Surrogate-model predictions

According to estimated r²SCAN+rVV10, the In(101)/CaPtF6(11-20) interface (remark: this method failed a lab check: work of separation) has an interface separation energy of 1.07 J/m².

At the estimated r²SCAN+rVV10 level, the RuB2(110)/AlB2-type YSi2(10-10) interface shows an interface separation energy of 2.4 J/m².